1. clinopyroxene NaCrGe2O6, single Na ↔ O site swap, charge: 0: ML-r2SCAN+U close anti-site pair energy 5.18 eV
2. Ti(SeO3)2 (space group Pa-3, No. 205), O-site N (N_{O}), at the chemical potential limit most favorable to the defect: ML-r2SCAN with HSE06 band edges (remark: further charges may be stable) formation energy for EF in the middle of the band gap 4.06 eV
3. Co (0001)/Sr-terminated SrMoO3 (001) interface: ML-r2SCAN+rVV10 (remark: this method failed a lab check) ideal work of separation 1.45 J/m2
4. a-Al2O3/Ga3Be interface: ML-DFT (r2SCAN) (remark: a learned potential made the glass; this method failed a lab check) Φm,eff 3.90 eV
5. AlN (0001) with a Ni4B3 overlayer: ML-DFT (r2SCAN) interfacial energy 2.20 J/m2
6. Y3Al4B4C3 (space group I4/mmm), neutral Al vacancy, Al-rich: ML-DFT (r2SCAN) ΔEf 0.68 eV
7. Ge2MnCrO6 (space group P1, No. 1): ML-r2SCAN+U E_f -1.99 eV per atom
8. a-Si–La–P–O (27.2 at.% Si, 4 at.% La, 2.4 at.% P and 66.4 at.% O): ML-DFT (r2SCAN) (remark: a learned potential made the glass) low-frequency dielectric constant 5.57
9. Zr6AlS2 (space group Pnnm, No. 58), (010) surface: ML-r2SCAN+rVV10 WF 3.51 eV
10. aluminum (space group P6_3/mmc, No. 194), Pd at infinite dilution: ML-DFT (r2SCAN) solution energy E_sol (elemental solute reference) -1.43 eV
11. a-Si0.6Nb0.4O1.8 on a GaAs substrate: ML-r2SCAN with hybrid band edges (remark: a learned potential made the glass; this method failed a lab check) conduction band offset (CBO, barrier for electrons) 1.44 eV
12. Ba3EuAl8Ge8 (space group P-3m1), (0001) surface: ML-DFT (r2SCAN) r²SCAN adsorption energy of Cl -2.57 eV